Machine-learning estimates, not calculations

The Ba-on-Zr substitution paired with a single Hf atom replacing Zr at nearest-neighbour distance in monoclinic ZrO2 (P21/c) was studied in estimated HSE06, where its equilibrium binding energy at the conduction band's bottom equals 0.03 eV.
A single Be atom replacing Ga adjacent to one N atom in an interstitial position in wurtzite GaN (P63mc) was studied in ML-estimated HSE06 (remark: shallow levels aren't counted), where its location of ε(+1/0) above the valence band edge equals 1.03 eV.
Ge on Ca's site next to N on F's site in CaF2 (Fm-3m) was studied in estimated HSE06, where its energy lowering upon pairing, Ge_Ca(+1) + N_F(-1) → Ge_Ca–N_F(0) equals 4.32 eV.
Within ML-HSE06, the Ca_Ge-Sb_Ge pair in rutile GeO2 is found to have a neutral binding energy of 3.38 eV.